* amorphous B48Sc39Hf13 oxide: ML-DFT (r2SCAN) (remark: a learned potential made the glass) static dielectric constant 11.3
* melt-quenched amorphous Ga24Si15Sb61 (at.%): ML-DFT (r2SCAN) (remark: a learned potential made the glass) static dielectric constant 23.8
* melt-quenched amorphous Ga81C16N3 (at.%, 2.298 g/cc): ML-DFT (r2SCAN) (remark: a learned potential made the glass) static dielectric constant 19.3
* amorphous Pt77P16Ge7 oxide: ML-DFT (r2SCAN) (remark: a learned potential made the glass) static dielectric constant 11.3
* melt-quenched amorphous ZrO2–Sc2O3–Y2O3–Ta2O5 (63 mol% ZrO2, 24 mol% Sc2O3, 10.3 mol% Y2O3, 2.7 mol% Ta2O5): ML-DFT (r2SCAN) (remark: a learned potential made the glass) static dielectric constant 22.2
* amorphous Zn42In35Ga23 oxide: ML-DFT (r2SCAN) (remark: a learned potential made the glass) static dielectric constant 13.9
* melt-quenched amorphous NbO2.04N0.31: ML-DFT (r2SCAN) (remark: a learned potential made the glass) static dielectric constant 27.5
* melt-quenched amorphous As26Sb37P22Te15 (at.%): ML-DFT (r2SCAN) (remark: a learned potential made the glass) static dielectric constant 35.6